Estimates, from a fitted model

For each compound: ML-estimated band gap [electronvolts]; ML-estimated compression modulus [GPa]; ML-estimated highest phonon frequency ω_max [cm^-1]
Cs2WO1.37Cl4.63, 1.3 13.5 780
Na6InSb3, 0.9 23.4 217
CdAs2Se4, 1.5 27.4 270
Rb0.96Hg0.04ICl2 (R-3m), 2.5 10.3 266
Zn0.96Hg0.04In2S4, 2.7 58 376
S8Sb3Pb4Cl, 1.5 33.6 318
Eu3P4S9, 2.0 33.6 493
Ca2.5La1.5P3, 1.1 57 307